crystal & symmetry & method & effective hole mass [mₑ] \\
\hline
triclinic Ni$_3$P$_6$Br$_{14}$Cl$_7$ & No. 2 & ML-r2SCAN+U & 8.0 \\